At the ML-DFT-r2SCAN level, Ba3Rh3In (Cmcm) shows a solar energy absorption of an opaque layer of 47.9 %.